Machine-learning estimates, not calculations

Calculations on Mg on Ga's site next to Na on Ga's site in wurtzite GaN (P63mc) with surrogate HSE06 hybrid DFT (remark: shallow levels aren't counted) yield a (1-/2-) level relative to the valence band maximum of 1.03 eV.
With ML-estimated HSE06 hybrid DFT, we obtain for a cobalt interstitial paired with a hydrogen interstitial in C-type Y2O3 (remark: shallow levels aren't counted) a (3+/2+) level relative to the valence band maximum of 1.96 eV.
Calculations on substitutional arsenic on the aluminum site paired with a nickel interstitial in alpha-Al2O3 (R-3c) with ML-HSE06 hybrid DFT (remark: shallow levels aren't counted) yield a (2-/3-) level relative to the valence band maximum of 7.73 eV.
Calculations on La on Ge's site next to Sn on Ge's site in α-quartz GeO2 (P3121) with estimated HSE06 hybrid DFT (remark: shallow levels aren't counted) yield an acceptor ionization energy (0/1-) of 2.1 eV.
With ML-HSE06 hybrid DFT, we obtain for P on Al's site next to interstitial Cr in wurtzite AlN (P63mc) (remark: shallow levels aren't counted) a (1-/2-) level relative to the valence band maximum of 4.93 eV.
With ML-HSE06 hybrid DFT, we obtain for substitutional carbon on the hafnium site paired with substitutional silicon on the hafnium site in m-HfO2 (remark: shallow levels aren't counted) a (1+/0) level relative to the valence band maximum of 0.96 eV.
With ML-estimated HSE06 hybrid DFT, we obtain for substitutional platinum on the silicon site paired with substitutional zirconium on the silicon site in 3C-SiC (F-43m) (remark: shallow levels aren't counted) a (1+/0) level relative to the valence band maximum of 0.35 eV.
With ML-estimated HSE06 hybrid DFT, we obtain for substitutional arsenic on the gallium site paired with substitutional silicon on the gallium site in InGaZnO4 (P2/m) (ordered alloy) (remark: shallow levels aren't counted) a (3+/1+) level relative to the valence band maximum of 2.34 eV.
With ML-HSE06 hybrid DFT, we obtain for Ge on La's site next to interstitial Co in hexagonal La2O3 (P-3m1) (remark: shallow levels aren't counted) a (2-/3-) level relative to the valence band maximum of 4.42 eV.
Calculations on substitutional bromine on the arsenic site paired with a potassium interstitial in AlAs with surrogate HSE06 hybrid DFT (remark: shallow levels aren't counted) yield a (1+/1-) level relative to the valence band maximum of 2.06 eV.
With ML-HSE06 hybrid DFT, we obtain for substitutional carbon on the oxygen site paired with substitutional lutetium on the zirconium site in monoclinic ZrO2 (remark: shallow levels aren't counted) a (0/3-) level relative to the valence band maximum of 3.34 eV.
With ML-estimated HSE06 hybrid DFT, we obtain for Al on Si's site next to Nb on Si's site in beta-Si3N4 (P63/m) (remark: shallow levels aren't counted) an acceptor ionization energy (0/1-) of 3.79 eV.
With ML-predicted HSE06 hybrid DFT, we obtain for substitutional phosphorus on the oxygen site paired with substitutional tin on the gallium site in β-Ga2O3 (remark: shallow levels aren't counted) a (2+/0) level relative to the valence band maximum of 2.08 eV.
With ML-estimated HSE06 hybrid DFT, we obtain for substitutional magnesium on the zirconium site paired with substitutional tantalum on the hafnium site in HfZrO4 (Pc) (ordered alloy) (remark: shallow levels aren't counted) a (3-/5-) level relative to the valence band maximum of 5.38 eV.
Calculations on F on As's site next to interstitial Li in zinc-blende GaAs (F-43m) with estimated HSE06 hybrid DFT (remark: shallow levels aren't counted) yield a (1+/1-) level relative to the valence band maximum of 0.88 eV.
Calculations on As on Mg's site next to Cl on O's site in MgO (Fm-3m) with ML-predicted HSE06 hybrid DFT (remark: shallow levels aren't counted) yield a (2+/0) level relative to the valence band maximum of 4.25 eV.